At the ML-HSE06 with spin–orbit coupling level, the CdxZn1−xO (x = 0.125)–gallium nitride heterointerface, strained to GaN (10−10) shows a predicted first layer's gap of 2.1 eV. According to ML-HSE06 with spin–orbit coupling, the germanium–Si1−xGex (x = 0.625) heterointerface, strained to GaAs (001) has a predicted first layer's gap of 0.7 eV. According to ML-HSE06 with spin–orbit coupling, the aluminum antimonide–In0.125Al0.875As0.1875Sb0.8125 heterointerface, strained to InAs (001) has a predicted first layer's gap of 1.4 eV. At the ML-HSE06 with spin–orbit coupling level, In0.9375Ga0.0625As0.5625P0.4375/GaP0.3125Sb0.6875 on GaAs(001) shows a predicted first layer's gap of 0.8 eV. At the ML-HSE06 with spin–orbit coupling level, In0.1875Al0.0625Ga0.75N/Al0.625Ga0.375N on GaN(0001) shows a predicted first layer's gap of 2.6 eV. At the ML-HSE06 with spin–orbit coupling level, the gallium arsenide–AlxGa1−xSb (x = 0.5) heterointerface, strained to GaAs (001) shows a predicted first layer's gap of 1.3 eV. At the ML-HSE06 with spin–orbit coupling level, the indium phosphide–Hg0.125Zn0.875S0.375Te0.625 heterointerface, strained to InAs (001) shows a predicted first layer's gap of 1.0 eV. At the ML-HSE06 with spin–orbit coupling level, In0.3125Al0.6875As0.1875Sb0.8125/In0.625Ga0.375As on GaSb(001) shows a predicted first layer's gap of 1.3 eV.